Estimates for ideal, clean interfaces

ML-r2SCAN+rVV10 gives Co(0001) on LaInO3(100) (orthorhombic perovskite structure) (remark: this method failed a lab check: a work of adhesion's change between two substrates) a work of interfacial separation per unit area of 1.85 J m⁻². ML-r2SCAN+rVV10 gives R-3m CaGa2As2(10-14) on R-3m Ba2PCl(0001) an interface separation energy of 0.46 J m⁻². ML-r2SCAN+rVV10 gives Fm-3m Co(100) on P-31m BaSb2O6(10-11) (remark: this method failed a lab check: work of separation) an interface separation energy of 1.8 J m⁻². ML-r2SCAN+rVV10 predicts that Fm-3m Al(110) on P63/m PrBr3(10-11) (remark: this method failed a lab check: work of separation) has an interface separation energy of 0.34 J m⁻². ML-r2SCAN+rVV10 predicts that MoC(11-20) grown on Mo3Ga(100) has an interface separation energy of 5.52 J m⁻². ML-r2SCAN+rVV10 predicts that CuInO2(01-12) grown on ScPdSb(110) has an interface separation energy of 2.02 J m⁻². ML-r2SCAN+rVV10 predicts that FePt(101) grown on CuGaS2(103) (remark: this method failed a lab check: work of separation) has an interface separation energy of 1.95 J m⁻². ML-r2SCAN+rVV10 gives Cr5B3(001) grown on LiF(100) (remark: this method failed a lab check: work of separation) an interface separation energy of 1.2 J m⁻². ML-r2SCAN+rVV10 predicts that P63/mmc WB2(0001) on P21 Te2O5(100) (remark: this method failed a lab check: work of separation) has an interface separation energy of 4.02 J m⁻². ML-r2SCAN+rVV10 gives InOF(011) grown on BeS(100) an interface separation energy of 2.14 J m⁻². ML-r2SCAN+rVV10 gives Zr2Se(110) grown on ScGe(010) an interface separation energy of 2.4 J m⁻². ML-r2SCAN+rVV10 predicts that Fe(110) grown on TaIr3(100) has an interface separation energy of 5.43 J m⁻².